the Ag3Sn(100) (Pmmn)/GdAlO3(110) (Pnma) interface was studied in ML-r2SCAN+rVV10 with HSE06 band edges (remark: this method failed a lab check; 4f levels left out), where its electron barrier equals 3.1 eV.
the (012) monoclinic Fr5Cs5Hf2Bi2O6 surface (space group P21/m) was studied in ML-r2SCAN+rVV10, where its ionization potential equals 1.9 eV.
Within ML-r2SCAN+rVV10, glassy Ge6Sn14Te80 (remark: a learned potential made the glass) is found to have a formation energy of 0.0 eV/atom.
I4/mcm TiSb2(101) on P63mc ZnS(10-10) was studied in ML-r2SCAN+rVV10 with HSE06 band edges (remark: this method failed a lab check), where its electron barrier equals 1.5 eV.
Within ML-r2SCAN+rVV10, the (11-20) surface of CdInSbTe (space group R3m) (from the bulk band edges) is found to have an ionization potential of 5.0 eV.
Within ML-r2SCAN, orthorhombic VMo2Co2 (space group Cmmm) is found to have a plasma frequency of 4.2 eV.
Hg0.1875Zn0.8125S0.75Te0.25/AlP0.0625As0.9375, (001) orientation, at the in-plane lattice constant of GaAs was studied in ML-HSE06 + SOC (remark: this method failed a lab check), where its hole barrier from the first layer into the second equals -0.1 eV.
P4mm PbTiO3(100) on P42/mnm MgTa2O6(100) was studied in ML-r2SCAN+rVV10 with HSE06 band edges, where its valence offset (film less substrate) equals 1.2 eV.